{"compound": "SrCaAu4", "space_group": "Imm2", "method": "ML-r2SCAN", "reflectivity for light of wavelength 650 nm [%]": 47}
{"compound": "Ba2Ag", "space_group": "C2/m", "method": "ML-r2SCAN", "reflectivity for light of wavelength 650 nm [%]": 60}
{"compound": "Y2MgAg3", "space_group": "P2/m", "method": "ML-r2SCAN", "reflectivity for light of wavelength 650 nm [%]": 61}
{"compound": "Si3Zr3IrBi2", "space_group": "P-62m", "method": "ML-r2SCAN", "reflectivity for light of wavelength 650 nm [%]": 52}
{"compound": "Mg2Pd4Sn2B", "space_group": "I4/mmm", "method": "ML-r2SCAN", "reflectivity for light of wavelength 650 nm [%]": 61}
{"compound": "Mg3PtN", "space_group": "Cmcm", "method": "ML-r2SCAN", "reflectivity for light of wavelength 650 nm [%]": 50}
{"compound": "ScGaTiNi", "space_group": "F-43m", "method": "ML-r2SCAN", "reflectivity for light of wavelength 650 nm [%]": 41}
{"compound": "Ta5Nb4Ir", "space_group": "P4/mmm", "method": "ML-r2SCAN", "reflectivity for light of wavelength 650 nm [%]": 65}
{"compound": "La2PtIn6", "space_group": "P-3m1", "method": "ML-r2SCAN", "reflectivity for light of wavelength 650 nm [%]": 60}
{"compound": "Ba3Hf2Co3BiPt3", "space_group": "P4/mbm", "method": "ML-r2SCAN+rVV10", "reflectivity for light of wavelength 650 nm [%]": 47}
{"compound": "Zr9Sc3P2Au3", "space_group": "P-1", "method": "ML-r2SCAN+rVV10", "reflectivity for light of wavelength 650 nm [%]": 56}
{"compound": "Co2Sr3Au2N3", "space_group": "I4/mmm", "method": "ML-r2SCAN", "reflectivity for light of wavelength 650 nm [%]": 40}
{"compound": "LaGa10Ni4Se", "space_group": "C2/m", "method": "ML-r2SCAN", "reflectivity for light of wavelength 650 nm [%]": 57}
{"compound": "LaHfSn", "space_group": "P4/nmm", "method": "ML-r2SCAN", "reflectivity for light of wavelength 650 nm [%]": 47}
{"compound": "MgPd5Te", "space_group": "P4/mmm", "method": "ML-r2SCAN", "reflectivity for light of wavelength 650 nm [%]": 68}
{"compound": "TiRhAl", "space_group": "Cmcm", "method": "ML-r2SCAN", "reflectivity for light of wavelength 650 nm [%]": 55}
{"compound": "EuZn2Bi2", "space_group": "P-3m1", "method": "ML-r2SCAN+rVV10", "reflectivity for light of wavelength 650 nm [%]": 45}
{"compound": "Sr4SbAsC2", "space_group": "P2/m", "method": "ML-r2SCAN+rVV10", "reflectivity for light of wavelength 650 nm [%]": 35}
{"compound": "BaPd2In3", "space_group": "Cmcm", "method": "ML-r2SCAN", "reflectivity for light of wavelength 650 nm [%]": 56}
{"compound": "TaMn5Mo2Pd", "space_group": "P2/c", "method": "ML-r2SCAN", "reflectivity for light of wavelength 650 nm [%]": 59}
{"compound": "Er4NBr6", "space_group": "Pbam", "method": "ML-r2SCAN", "reflectivity for light of wavelength 650 nm [%]": 26}
{"compound": "Mg3Ir4Sn", "space_group": "I4/mmm", "method": "ML-r2SCAN", "reflectivity for light of wavelength 650 nm [%]": 49}
{"compound": "YZr2Zn2", "space_group": "I4/mmm", "method": "ML-r2SCAN", "reflectivity for light of wavelength 650 nm [%]": 54}
{"compound": "ZrPtIn5", "space_group": "P4/mmm", "method": "ML-r2SCAN", "reflectivity for light of wavelength 650 nm [%]": 57}
{"compound": "TaTi3Pt7W21", "space_group": "P2", "method": "ML-r2SCAN", "reflectivity for light of wavelength 650 nm [%]": 60}
{"compound": "Ba4Y4Cd12Se5S15", "space_group": "C2/m", "method": "ML-r2SCAN+rVV10", "reflectivity for light of wavelength 650 nm [%]": 15}
{"compound": "LuB2C", "space_group": "Cmcm", "method": "ML-r2SCAN", "reflectivity for light of wavelength 650 nm [%]": 45}
{"compound": "BaNi6As2", "space_group": "P4/mmm", "method": "ML-r2SCAN", "reflectivity for light of wavelength 650 nm [%]": 60}
{"compound": "PuAlCo2B4N", "space_group": "R-3m", "method": "ML-r2SCAN", "reflectivity for light of wavelength 650 nm [%]": 51}
{"compound": "LiTi3Te6", "space_group": "P-31m", "method": "ML-r2SCAN", "reflectivity for light of wavelength 650 nm [%]": 38}
{"compound": "Sr2Ni3PdAs4", "space_group": "P-4m2", "method": "ML-r2SCAN", "reflectivity for light of wavelength 650 nm [%]": 58}
{"compound": "Mo3Ga2W4", "space_group": "P4mm", "method": "ML-r2SCAN", "reflectivity for light of wavelength 650 nm [%]": 57}